Compound & Functional & Remark & Work of separation [J m-2] \\
\hline
Y2C(0001)/InAs(110) stack & ML-r2SCAN+rVV10 & this method failed a lab check & 2.2 \\
TiAl3(001)/AgAlTe2(103) stack & ML-r2SCAN+rVV10 & this method failed a lab check & 1.7 \\
I4/mmm NbGa3(101) on Fd-3m MgSc2S4(100) & ML-r2SCAN+rVV10 & this method failed a lab check & 1.3 \\
Fm-3m Au(111) on F-43m GaN(110) & ML-r2SCAN+rVV10 & this method failed a lab check & 1.4 \\
TaO2(101)/AgCl(110) stack & ML-r2SCAN+rVV10 & this method failed a lab check & 1.4 \\
Mo3Ga(110)/TiGe2(111) stack & ML-r2SCAN+rVV10 & this method failed a lab check & 4.3 \\
HfRu(111)/In6S7(101) stack & ML-r2SCAN+rVV10 & this method failed a lab check & 2.9 \\
I4/mmm TiAl3(112) on P-3m1 CaI2(0001) & ML-r2SCAN+rVV10 & this method failed a lab check & 0.3 \\
RbN3(001)/Lu2Ti2O7(100) stack & ML-r2SCAN+rVV10 & this method failed a lab check & 0.8 \\
P63mc CdSe(10-10) on R-3m CuRhO2(10-14) & ML-r2SCAN+rVV10 & this method failed a lab check & 1.1 \\
monoclinic Al2O3(100)/chalcopyrite CdSiP2(101) stack & ML-r2SCAN+rVV10 & this method failed a lab check & 0.4 \\
Fdd2 Y3Ge5(001) on P-62m TaN(11-20) & ML-r2SCAN+rVV10 & this method failed a lab check & 1.9 \\
MoC(10-10)/SrCaGe(100) stack & ML-r2SCAN+rVV10 & this method failed a lab check & 1.5 \\
Fm-3m PaAs(100) on P-6m2 WN(0001) & ML-r2SCAN+rVV10 & this method failed a lab check & 4.2 \\
YSe(100)/Ba2TiO4(001) stack, coincidence cell 2 & ML-r2SCAN+rVV10 & this method failed a lab check & 0.6 \\
I-42d ZnGeP2(100) on Fm-3m NaI(110), fit 4 & ML-r2SCAN+rVV10 & this method failed a lab check & 0.3 \\